crystal; symmetry; functional; remark; highest-frequency Γ mode without LO–TO splitting [cm^-1]
Tl2CdSnTe4; #121; ML-r2SCAN; without LO-TO splitting; 189